Estimates, from a fitted model

Each compound, then its ML-estimated cell parameter c [angstroms]
TeI4O12 (P4/n) 8.14
TbV₆Sb₆ (P6/mmm) 6.65
HoGe2Os2 (I4/mmm) 9.79
CsAuF₄ (I4/mcm) 10.83
BiAsRh₅ (P4/mmm) 7.25
SrVS₃ (P6₃/mmc) 7.22
CsTmO₂ (P6₃/mmc) 15.17
RbNdF₄ (I4/mcm) 9.32
LaAgSn (P63/mmc) 8.32
Cs₀.₉K₀.₁NaF₆ (R-3) 11.44
CoHgSe0.02S1.98 (P63mc) 10.43
Ce₂RhSi₂Cd (P6₃/mmc) 7.60
ScTa3B2 (P6/mmm) 4.039
Sb₂.₉As₁.₁ (R-3m) 16.91
La₃MnGaTe₇ (P6₃) 6.68
Pt₀.₉₉Pd₀.₀₈Se₁.₉O₀.₁ (P-3m1) 7.65
Sr₂LuBiO₆ (R-3) 12.98
MgK₄As₂ (R-3m) 28.65
NiAl2S4 (P-3m1) 13.62
LiSrF₆ (R-3) 10.32
Cr₆CuS₈ (R-3) 14.19
HfSi0.91Ge0.09Te3 (R-3) 17.57
zircon-type ErAsO₄ 6.45
BaSnCl₆ (R-3m) 9.98
InTiNbC (P6₃/mmc) 15.83
CaFeSi (P4/nmm) 6.77
Eu(GeIr)₂ (P3₂21) 8.91
NaMnInO₃ (P-6) 7.80
PrCd₂B₂N (I4/mmm) 12.85
Mn2O (P-31m) 4.341